ML-r2SCAN gives Li8YPb2BiO12 (P2) a formation energy of -1.90 eV per atom.
ML-r2SCAN+U gives Bi3Mn4ScO14 (R32) a formation energy of -1.90 eV per atom.